Rough figures, taken from calculations and perturbed at random.

Q: What is the approximate r2SCAN+rVV10 with HSE06 band edges band offset VBM(film) − VBM(substrate) for P3221 SiO2(10-10) on F-43m GaP(110)? A: -2.7 eV.
According to approximate r2SCAN+rVV10 with HSE06 band edges, the band offset VBM(film) − VBM(substrate) for Fm-3m NaCl(100) on F-43m AlP(100) equals about -3.6 eV.
For the wurtzite-stannite Cu2MgSiS4 (110)/orthorhombic ZnSiN2 (100) interface, the band offset VBM(film) − VBM(substrate) expected from approximate r2SCAN+rVV10 with HSE06 band edges is 1.59 eV.
Here the band offset VBM(film) − VBM(substrate) for the tetragonal Sr3SiO5 (100)/cubic Tl2PtCl6 (100) interface is given by approximate r2SCAN+rVV10 with HSE06 band edges as about 1.08 eV.
Approximate r2SCAN+rVV10 with HSE06 band edges predicts the band offset VBM(film) − VBM(substrate) for the zircon-type HfSiO4 (101)/cubic K2O (110) interface to be -1.69 eV.
The approximate r2SCAN+rVV10 with HSE06 band edges band offset VBM(film) − VBM(substrate) for P42/ncm AuI(001) on Cmm2 V2MoO8(010) is 1.73 eV.
For reference, the approximate r2SCAN+rVV10 with HSE06 band edges band offset VBM(film) − VBM(substrate) for the SiO2 (101) [P43212]/cubic YNiBi (110) interface is -4.7 eV.
Note that the approximate r2SCAN+rVV10 with HSE06 band edges band offset VBM(film) − VBM(substrate) for R-3m KLuS2(10-14) on I4mm Pb2ZrTiO6(110) [perovskite (100)] is about 1.2 eV.
Method: approximate r2SCAN+rVV10 with HSE06 band edges; property: band offset VBM(film) − VBM(substrate); structure: the orthorhombic BiVO4 (001)/tetragonal PtS (110) interface; value: -1.91 eV.
For reference, the approximate r2SCAN+rVV10 with HSE06 band edges band offset VBM(film) − VBM(substrate) for Fm-3m GeTe(111) on P-3m1 HfS2(0001) is 1.67 eV.
Density functional theory with approximate r2SCAN+rVV10 with HSE06 band edges puts the band offset VBM(film) − VBM(substrate) for the cubic SiGe (110)/orthorhombic RuAs2 (010) interface at about 1.3 eV.
